Estimated by a model fitted to DFT

crystal; method; remark; work of interfacial separation [J m-2]
I4/mmm TiGa3(001) on R-3m RbPrSe2(0001); ML-predicted r2SCAN+rVV10; this method failed a lab check: work of separation; 0.37
Pm-3m TmTl(111)/R-3m B6P(0001); ML-predicted r2SCAN+rVV10; this method failed a lab check: work of separation; 2.95
P4/mmm FePt(001)/R-3m KLaO2(0001); ML-predicted r2SCAN+rVV10; this method failed a lab check: work of separation; 0.54
Fm-3m NdSe(100) on Fm-3m CaO(100); ML-predicted r2SCAN+rVV10; this method failed a lab check: work of separation; 0.63
Pm-3m NbIr3(110)/F-43m ZnSe(110); ML-predicted r2SCAN+rVV10; this method failed a lab check: work of separation; 2.42
R-3m TlSbTe2(11-20)/R-3c InF3(10-14); ML-predicted r2SCAN+rVV10; -; 0.65
Fm-3m CaS(100)/Pnma LaAsTe(001); ML-predicted r2SCAN+rVV10; -; 0.83
Cmc21 BaMgF4(010)/Fm-3m PbS(110); ML-predicted r2SCAN+rVV10; -; 0.61